A fitted model's guesses for known or invented materials (not calculations).

With ML-DFT-r2SCAN, we obtain for a dilute Ge solute in Ta [Im-3m] a ΔH_sol (elemental solute reference) of -0.56 eV.